1. amorphous Fe-B-Si (21 at.% B and 6 at.% Si, balance Fe): ML-r²SCAN (remark: a learned potential made the glass) density 7.11 g/cm³
2. amorphous AlON (41.3 at.% Al, 52.3 at.% O and 6.5 at.% N): ML-r²SCAN+rVV10 (remark: a learned potential made the glass) density 3.15 g/cm³
3. amorphous Ge10As23Se67: ML-r²SCAN+rVV10 (remark: a learned potential made the glass) density 4.28 g/cm³
4. amorphous Te87Ti13 oxide: ML-r²SCAN+rVV10 (remark: a learned potential made the glass) density 5.40 g/cm³